Estimates for ideal, clean interfaces

1. Mo<sub>5</sub>Si<sub>3</sub>(101) (I4/mcm)/HfW<sub>2</sub>(111) (Fd-3m): ML-estimated r2SCAN+rVV10 work of separation 5.53 J/m^2
2. CuAl<sub>2</sub>(110) (I4/mcm)/Co(0001) (P6<sub>3</sub>/mmc): ML-estimated r2SCAN+rVV10 work of separation 3.69 J/m^2
3. Ag<sub>2</sub>GeS<sub>3</sub>(100) (Cmc2<sub>1</sub>)/BaMg<sub>2</sub>Bi<sub>2</sub>(10-11) (P-3m1): ML-estimated r2SCAN+rVV10 work of separation 0.65 J/m^2
4. Ta<sub>3</sub>AlC<sub>2</sub>(0001) (P6<sub>3</sub>/mmc)/MgRh<sub>2</sub>O<sub>4</sub>(111) (Fd-3m): ML-estimated r2SCAN+rVV10 (remark: this method failed a lab check: work of separation) work of separation 4.03 J/m^2